Estimated by a model fitted to DFT

formula	method	remark	work of separation [J/m2]
V3Ge(100)/V5Si3(100) interface	surrogate r2SCAN+rVV10	-	5.02
CoSi(100)/Ba2CaWO6(110) interface	surrogate r2SCAN+rVV10	this method failed a lab check: work of separation	1.76
TiAl3(101)/CoPt(001) interface	surrogate r2SCAN+rVV10	-	4.37
Bi2GeTe4(0001)/BaMg2Bi2(0001) interface	surrogate r2SCAN+rVV10	-	0.37
P21/m TaSe3(10-1) on Fm-3m CdF2(111)	surrogate r2SCAN+rVV10	this method failed a lab check: work of separation	0.26
RbBr(100)/SrZn2P2(0001) interface	surrogate r2SCAN+rVV10	-	0.37
NdSe(100)/LiCl(100) interface	surrogate r2SCAN+rVV10	this method failed a lab check: work of separation	0.4
interface between Ca(111) and molybdite-structured MoO3(100)	surrogate r2SCAN+rVV10	this method failed a lab check: a work of adhesion's change between two substrates	4.07